According to ML-r2SCAN, Sr2Pt4GeSb3 (#115) has a root-mean-square Fermi velocity of 6.09 ×10⁵ m/s.
At the ML-r2SCAN level, MnCuSn2 (#123) shows a root-mean-square Fermi velocity of 7.53 ×10⁵ m/s.
At the ML-r2SCAN level, Y10Al9NiPt3 (#12) shows a root-mean-square Fermi velocity of 3.20 ×10⁵ m/s.
At the ML-r2SCAN level, AlHfNiPt (#99) shows a root-mean-square Fermi velocity of 5.43 ×10⁵ m/s.
According to ML-r2SCAN, Ba4LiAl10Zn7Ge (Pm) has a root-mean-square Fermi velocity of 5.11 ×10⁵ m/s.
According to ML-r2SCAN, Sr2RhAu3 (#25) has a root-mean-square Fermi velocity of 5.68 ×10⁵ m/s.
At the ML-r2SCAN level, Sr2Pd3ZnSn4 (P-4m2) shows a root-mean-square Fermi velocity of 7.29 ×10⁵ m/s.
At the ML-r2SCAN level, CaCo2AsN (Cmcm) shows a root-mean-square Fermi velocity of 2.23 ×10⁵ m/s.
At the ML-r2SCAN level, Ti5VSi4 (#83) shows a root-mean-square Fermi velocity of 2.37 ×10⁵ m/s.
At the ML-r2SCAN level, Ca2Ir3Zn (#166) shows a root-mean-square Fermi velocity of 3.34 ×10⁵ m/s.
According to ML-r2SCAN, Ca2Ir2AuAl (#72) has a root-mean-square Fermi velocity of 5.03 ×10⁵ m/s.
At the ML-r2SCAN level, YZrCu4 (Pmmm) shows a root-mean-square Fermi velocity of 4.72 ×10⁵ m/s.
At the ML-r2SCAN level, La3Mn3ZnNi2 (#51) shows a root-mean-square Fermi velocity of 1.97 ×10⁵ m/s.
According to ML-r2SCAN, Cr3SAs (#63) has a root-mean-square Fermi velocity of 2.39 ×10⁵ m/s.
At the ML-r²SCAN+rVV10 level, Co3Se2 (#43) shows a root-mean-square Fermi velocity of 1.80 ×10⁵ m/s.
At the ML-r2SCAN level, Ti6RhIn5 (P-1) shows a root-mean-square Fermi velocity of 2.00 ×10⁵ m/s.